Surrogate-model predictions

crystal & case & theory & remark & transition level for -4/-5 relative to the VBM [eV] \\
\hline
ferroelectric orthorhombic HfO2 & Br on O's site next to Mo on Hf's site & ML-predicted HSE06 & shallow levels aren't counted & 5.71 \\